Output of a DFT surrogate for materials that may not exist (not simulated directly)

molybdenum mononitride (10-11)/arsenic telluride (001) junction by ML-r²SCAN+rVV10 (remark: this method failed a lab check) → work of separation 1.9 J/m2
barium aluminate (0001)/niobium monoboride (111) junction by ML-r²SCAN+rVV10 (remark: this method failed a lab check) → work of separation 2.1 J/m2
nickel (111)/molybdenum (110) junction, fit 2 by ML-r²SCAN+rVV10 (remark: this method failed a lab check) → work of separation 5.2 J/m2
technetium (0001)/cesium auride (110) junction by ML-r²SCAN+rVV10 (remark: this method failed a lab check) → work of separation 1.4 J/m2
TlAgTe (100)/cubic boron nitride (110) junction by ML-r²SCAN+rVV10 (remark: this method failed a lab check) → work of separation 0.3 J/m2
R-3c Ga2O3(10-11) on P63mc AlN(10-10) by ML-r²SCAN+rVV10 (remark: this method failed a lab check) → work of separation 2.7 J/m2
Ba2HfS4 (001)/AgCd2GaS4 (100) junction by ML-r²SCAN+rVV10 (remark: this method failed a lab check) → work of separation 0.6 J/m2
Ga2AsP (100) [zincblende (110)]/Zr3GeO8 (101) junction by ML-r²SCAN+rVV10 (remark: this method failed a lab check) → work of separation 1.0 J/m2
Ge4As2Te7 (0001)/hafnium germanate (103) junction by ML-r²SCAN+rVV10 (remark: this method failed a lab check) → work of separation 0.7 J/m2
VRh3 (110)/vanadium aluminum carbide (0001) junction, fit 2 by ML-r²SCAN+rVV10 (remark: this method failed a lab check) → work of separation 5.3 J/m2
Zr3AlN (001)/SiC2N4 (110) junction by ML-r²SCAN+rVV10 (remark: this method failed a lab check) → work of separation 1.6 J/m2
PdGa (110)/platinum(II) sulfide (101) junction by ML-r²SCAN+rVV10 (remark: this method failed a lab check) → work of separation 1.8 J/m2